{"formula": "BaGa2SiSe6", "sg": "P1, No. 1", "xc": "ML-DFT-r2SCAN", "remark": "without LO-TO splitting", "highest zone-center phonon frequency [cm⁻¹]": 424}
{"formula": "SrMgSi2", "sg": "Pnma, No. 62", "xc": "ML-DFT-r2SCAN", "remark": "without LO-TO splitting", "highest zone-center phonon frequency [cm⁻¹]": 423}
{"formula": "V3Ga2Cu", "sg": "P4132, No. 213", "xc": "ML-DFT-r2SCAN", "remark": "without LO-TO splitting", "highest zone-center phonon frequency [cm⁻¹]": 318}
{"formula": "AlNb3O9", "sg": "C2/c", "xc": "ML-DFT-r2SCAN", "remark": "without LO-TO splitting", "highest zone-center phonon frequency [cm⁻¹]": 1003}
{"formula": "Sr2LaScO5", "sg": "C2/c, No. 15", "xc": "ML-DFT-r2SCAN", "remark": "without LO-TO splitting", "highest zone-center phonon frequency [cm⁻¹]": 642}
{"formula": "InBi4Mo2HO12", "sg": "P-1, No. 2", "xc": "ML-DFT-r2SCAN", "remark": "without LO-TO splitting", "highest zone-center phonon frequency [cm⁻¹]": 2082}
{"formula": "Ti5Hf3O", "sg": "P63/mcm, No. 193", "xc": "ML-DFT-r2SCAN", "remark": "without LO-TO splitting", "highest zone-center phonon frequency [cm⁻¹]": 443}
{"formula": "RuOI2", "sg": "C2, No. 5", "xc": "ML-r2SCAN+rVV10", "remark": "without LO-TO splitting", "highest zone-center phonon frequency [cm⁻¹]": 615}
{"formula": "SrTa2O4", "sg": "Pbcm", "xc": "ML-r2SCANh", "remark": "without LO-TO splitting", "highest zone-center phonon frequency [cm⁻¹]": 731}
{"formula": "Ba8Ta2Mn3Sb2O24", "sg": "P-3m1, No. 164", "xc": "ML-r2SCAN+U", "remark": "without LO-TO splitting", "highest zone-center phonon frequency [cm⁻¹]": 824}
{"formula": "LaNi5", "sg": "P6/mmm", "xc": "ML-DFT-r2SCAN", "remark": "without LO-TO splitting", "highest zone-center phonon frequency [cm⁻¹]": 292}
{"formula": "ScBeBrCl6", "sg": "R3, No. 146", "xc": "ML-r2SCAN+rVV10", "remark": "without LO-TO splitting", "highest zone-center phonon frequency [cm⁻¹]": 594}
{"formula": "InTaO2", "sg": "R-3, No. 148", "xc": "ML-DFT-r2SCAN", "remark": "without LO-TO splitting", "highest zone-center phonon frequency [cm⁻¹]": 676}
{"formula": "Sr2InSiBO7", "sg": "Pc", "xc": "ML-DFT-r2SCAN", "remark": "without LO-TO splitting", "highest zone-center phonon frequency [cm⁻¹]": 1130}
{"formula": "BeZn6Se3S4", "sg": "P2, No. 3", "xc": "ML-r2SCAN+rVV10", "remark": "without LO-TO splitting", "highest zone-center phonon frequency [cm⁻¹]": 507}
{"formula": "hexagonal K2MnF6", "xc": "ML-r2SCAN+U", "remark": "without LO-TO splitting", "highest zone-center phonon frequency [cm⁻¹]": 662}
{"formula": "CsLuBeSe3", "sg": "Amm2, No. 38", "xc": "ML-DFT-r2SCAN", "remark": "without LO-TO splitting", "highest zone-center phonon frequency [cm⁻¹]": 529}
{"formula": "FeP2F12", "sg": "P-1, No. 2", "xc": "ML-r2SCAN+U+rVV10", "remark": "without LO-TO splitting", "highest zone-center phonon frequency [cm⁻¹]": 960}
{"formula": "Gd3AcO6", "sg": "P-1", "xc": "ML-DFT-r2SCAN", "remark": "without LO-TO splitting", "highest zone-center phonon frequency [cm⁻¹]": 583}
{"formula": "MgCu2SnGeSe6", "sg": "R3, No. 146", "xc": "ML-r2SCANh", "remark": "without LO-TO splitting", "highest zone-center phonon frequency [cm⁻¹]": 297}
{"formula": "In4SnS8", "sg": "R3m", "xc": "ML-HSEsol", "remark": "without LO-TO splitting", "highest zone-center phonon frequency [cm⁻¹]": 362}
{"formula": "LiRh2Al", "sg": "Fm-3m, No. 225", "xc": "ML-DFT-r2SCAN", "remark": "without LO-TO splitting", "highest zone-center phonon frequency [cm⁻¹]": 396}
{"formula": "CaMnGe2O6", "sg": "P42mc, No. 105", "xc": "ML-r2SCAN+U", "remark": "without LO-TO splitting", "highest zone-center phonon frequency [cm⁻¹]": 819}
{"formula": "Ba4CdRu3O12", "sg": "C2/m, No. 12", "xc": "ML-DFT-r2SCAN", "remark": "without LO-TO splitting", "highest zone-center phonon frequency [cm⁻¹]": 756}
{"formula": "Mg14Sc3Se8", "sg": "R-3m, No. 166", "xc": "ML-DFT-r2SCAN", "remark": "without LO-TO splitting", "highest zone-center phonon frequency [cm⁻¹]": 316}
{"formula": "C7H3LiN2O6", "sg": "P212121, No. 19", "xc": "ML-r2SCAN+rVV10", "remark": "without LO-TO splitting", "highest zone-center phonon frequency [cm⁻¹]": 3321}
{"formula": "LiFeV2Se7", "sg": "P-1, No. 2", "xc": "ML-r2SCAN+U", "remark": "without LO-TO splitting", "highest zone-center phonon frequency [cm⁻¹]": 364}
{"formula": "Sr3Cr3Ni2F18", "sg": "R-3m, No. 166", "xc": "ML-r2SCAN+U", "remark": "without LO-TO splitting", "highest zone-center phonon frequency [cm⁻¹]": 615}
{"formula": "Nd6Ta6MoO24F6", "sg": "Cmm2", "xc": "ML-DFT-r2SCAN", "remark": "without LO-TO splitting", "highest zone-center phonon frequency [cm⁻¹]": 941}
{"formula": "Al3B2As3Ru6W2", "sg": "P4/mmm, No. 123", "xc": "ML-DFT-r2SCAN", "remark": "without LO-TO splitting", "highest zone-center phonon frequency [cm⁻¹]": 635}
{"formula": "Li4(OH)3F", "sg": "P21/m", "xc": "ML-DFT-r2SCAN", "remark": "without LO-TO splitting", "highest zone-center phonon frequency [cm⁻¹]": 3759}
{"formula": "Mg2Cd2CoO5", "sg": "I4", "xc": "ML-DFT-r2SCAN", "remark": "without LO-TO splitting", "highest zone-center phonon frequency [cm⁻¹]": 528}